Properties predicted by machine learning for possibly hypothetical materials:

At the ML-r²SCAN level, a neutral Ti vacancy in orthorhombic Ti6VSn (Amm2) (under titanium-rich conditions) shows a unrelaxed formation energy of 1.94 eV.

At the ML-r²SCAN level, a neutral Ga vacancy in hexagonal CaRh2Ga (P63/mmc) (under gallium-rich conditions) shows a unrelaxed formation energy of 3.13 eV.

At the ML-r²SCAN level, a neutral N vacancy in tetragonal Ba4Al2N (I41/amd) (under nitrogen-rich conditions) shows a unrelaxed formation energy of 2.36 eV.

At the ML-r²SCAN level, a neutral Ge vacancy in monoclinic Cu15Al4Ge (C2) (under germanium-rich conditions) shows a unrelaxed formation energy of 1.29 eV.